Estimates for ideal, clean interfaces

Q: What does ML-predicted r2SCAN+rVV10 give for Fm3̄m ScN (100) with a Fm3̄m HfB₁₂ (100) overlayer (remark: this method failed a lab check: work of separation)?
A: The work per unit area to separate the interface into two free surfaces is 3.03 J m-2.

Task: estimate the ML-predicted r2SCAN+rVV10 result for P6₃/mmc Ti₃Al (101̄0) with a Fd3̄m SrPd₂ (111) overlayer.
Answer: work per unit area to separate the interface into two free surfaces 2.62 J m-2

Q: What does ML-predicted r2SCAN+rVV10 give for I4₁/a BaMoO₄ (101) with a P4/mmm NbIr (101) overlayer (remark: this method failed a lab check: work of separation)?
A: The work per unit area to separate the interface into two free surfaces is 0.99 J m-2.

Task: estimate the ML-predicted r2SCAN+rVV10 result for Cmcm CaAg (001) with a R3̄m Bi (0001) overlayer.
Answer: work per unit area to separate the interface into two free surfaces 1.14 J m-2

Q: What does ML-predicted r2SCAN+rVV10 give for a film of Rh (111) on Li₂SiO₃ (100) (lithium metasilicate structure) (remark: this method failed a lab check: a work of adhesion's change between two substrates)?
A: The reversible work per unit area to separate the interface into two free surfaces is 0.67 J m-2.

Task: estimate the ML-predicted r2SCAN+rVV10 result for Fm3̄m Ag (111) with a P6₃/mmc Ta₂GaC (0001) overlayer.
Answer: work per unit area to separate the interface into two free surfaces 3.39 J m-2

Task: estimate the ML-predicted r2SCAN+rVV10 result for Im3̄ IrAs₃ (110) with a Pm3̄m ThRh₃ (110) overlayer (remark: this method failed a lab check: work of separation).
Answer: work per unit area to separate the interface into two free surfaces 3.8 J m-2

Q: What does ML-predicted r2SCAN+rVV10 give for P4̄2₁m BaTe₃ (101) with a Pm3̄m LaZn (111) overlayer (remark: this method failed a lab check: work of separation)?
A: The work per unit area to separate the interface into two free surfaces is 2.42 J m-2.

Task: estimate the ML-predicted r2SCAN+rVV10 result for P6₃/mmc Be (101̄1) with a Pnma Ir₂Si (001) overlayer.
Answer: work per unit area to separate the interface into two free surfaces 4.06 J m-2

Task: estimate the ML-predicted r2SCAN+rVV10 result for R3̄m BaTiF₆ (011̄2) with a Cmcm TiSi₂ (010) overlayer (remark: this method failed a lab check: work of separation).
Answer: work per unit area to separate the interface into two free surfaces 1.04 J m-2

Task: estimate the ML-predicted r2SCAN+rVV10 result for Pbam PbZrO₃ (001) with a P6̄m2 TaN (101̄0) overlayer (remark: this method failed a lab check: work of separation).
Answer: work per unit area to separate the interface into two free surfaces 1.81 J m-2

Task: estimate the ML-predicted r2SCAN+rVV10 result for I4/mmm In (101) with a P4/mmm PdHg (101) overlayer.
Answer: work per unit area to separate the interface into two free surfaces 1.72 J m-2

Q: What does ML-predicted r2SCAN+rVV10 give for Fm-3m Au(110) on Pm-3m ZrIr3(100)?
A: The work per unit area to separate the interface into two free surfaces is 3.83 J m-2.

Q: What does ML-predicted r2SCAN+rVV10 give for a film of Pt (001) on HfC (110) (rock salt structure) (remark: this method has passed no lab check, and failed one on pairs that react)?
A: The reversible work per unit area to separate the interface into two free surfaces is 5.17 J m-2.

Task: estimate the ML-predicted r2SCAN+rVV10 result for I4₁/amd Sn (101) with a P6₃/mmc Mg (0001) overlayer.
Answer: work per unit area to separate the interface into two free surfaces 1.21 J m-2

Task: estimate the ML-predicted r2SCAN+rVV10 result for Cmc2₁ SrBi₂Ta₂O₉ (100) with a Fd3̄m Si (100) overlayer.
Answer: work per unit area to separate the interface into two free surfaces 2.62 J m-2

Task: estimate the ML-predicted r2SCAN+rVV10 result for P3̄1m SrSb₂O₆ (101̄2) with a Pm3̄m Rb₃AuO (100) overlayer.
Answer: work per unit area to separate the interface into two free surfaces 1.19 J m-2

Task: estimate the ML-predicted r2SCAN+rVV10 result for Fm3̄m LaMg₃ (100) with a Fm3̄m Ag (100) overlayer.
Answer: work per unit area to separate the interface into two free surfaces 1.99 J m-2

Q: What does ML-predicted r2SCAN+rVV10 give for P4/nmm TaMoN (001) with a Cmcm Hf₃AlN (001) overlayer?
A: The work per unit area to separate the interface into two free surfaces is 2.68 J m-2.

Task: estimate the ML-predicted r2SCAN+rVV10 result for Pbam Pb3O4(100) on P-3m1 Cs2PtC2(11-20).
Answer: work per unit area to separate the interface into two free surfaces 0.92 J m-2

Task: estimate the ML-predicted r2SCAN+rVV10 result for R3̄m RbHoSe₂ (101̄4) with a P3̄m1 Mg₃Sb₂ (101̄1) overlayer.
Answer: work per unit area to separate the interface into two free surfaces 0.66 J m-2

Q: What does ML-predicted r2SCAN+rVV10 give for F-43m ZnS(100) on Pm-3m SrTiO3(110)?
A: The work per unit area to separate the interface into two free surfaces is 0.73 J m-2.

Task: estimate the ML-predicted r2SCAN+rVV10 result for Fm3̄m Co₂MnGa (100) with a Pnma PtGe (001) overlayer.
Answer: work per unit area to separate the interface into two free surfaces 3.27 J m-2

Task: estimate the ML-predicted r2SCAN+rVV10 result for Pm3̄m FeRh (111) with a P6₃/mmc Zr₃Al₃C₅ (0001) overlayer.
Answer: work per unit area to separate the interface into two free surfaces 3.29 J m-2

Q: What does ML-predicted r2SCAN+rVV10 give for a film of Na (110) on LaGaO₃ (010) (orthorhombic perovskite structure) (remark: this method failed a lab check: a work of adhesion's change between two substrates)?
A: The reversible work per unit area to separate the interface into two free surfaces is 2.25 J m-2.

Task: estimate the ML-predicted r2SCAN+rVV10 result for I4̄2m Zr₃GeO₈ (001) with a Pnma Co₂Si (100) overlayer (remark: this method failed a lab check: work of separation).
Answer: work per unit area to separate the interface into two free surfaces 2.02 J m-2

Q: What does ML-predicted r2SCAN+rVV10 give for Cmc2₁ Si₂N₂O (100) with a R3̄c Ti₂O₃ (011̄2) overlayer (remark: this method failed a lab check: work of separation)?
A: The work per unit area to separate the interface into two free surfaces is 3.14 J m-2.

Task: estimate the ML-predicted r2SCAN+rVV10 result for Cmcm Zr3AlN(010) on Fd-3m Si(111) (remark: this method failed a lab check: work of separation).
Answer: work per unit area to separate the interface into two free surfaces 3.81 J m-2

Task: estimate the ML-predicted r2SCAN+rVV10 result for Pm3̄m TaIr₃ (110) with a R3̄m PtCoO₂ (0001) overlayer.
Answer: work per unit area to separate the interface into two free surfaces 5.96 J m-2

Task: estimate the ML-predicted r2SCAN+rVV10 result for Fm3̄m TiN (100) with an I4/mcm Zr₂Si (101) overlayer.
Answer: work per unit area to separate the interface into two free surfaces 1.8 J m-2

Task: estimate the ML-predicted r2SCAN+rVV10 result for a film of La (111) on C-ended Ti₃AlC (001) (antiperovskite structure) (remark: this method has passed no lab check, and failed one on pairs that react).
Answer: reversible work per unit area to separate the interface into two free surfaces 2.3 J m-2

Task: estimate the ML-predicted r2SCAN+rVV10 result for Pnma GeS(001) on Pbcn MgTe2O5(001).
Answer: work per unit area to separate the interface into two free surfaces 0.29 J m-2